Estimates, from a fitted model

Columns: ML-estimated Debye θ [kelvin]; ML-estimated indentation hardness [gigapascals]; ML-estimated heat of formation [eV/atom]
LaPRh3: 271 4.67 -0.93
LaPt₀.₁₉Si₁.₈₁: 366 6.4 -0.83
Sc₀.₉₅Hf₀.₀₅Au₂: 254 2.32 -0.78
ErSiSe₃: 202 2.46 -1.32
Mn₀.₁₂Ni₀.₈₈Bi₂Te₄: 153 1.07 -0.21
Na₃GaO₃ (space group P2₁/c, No. 14): 421 3.33 -1.96
La₃Ag₂₀As₆: 209 1.64 -0.31
Cr₂CuC (space group P6₃/mmc, No. 194): 491 6.9 -0.01